| Formula | Space group | Method | Estimated VBM–CBM gap [eV] |
|---|---|---|---|
| tetragonal NaBaAgSiO4 | I-4 | ML-DFT-HSE06 | 3.3 |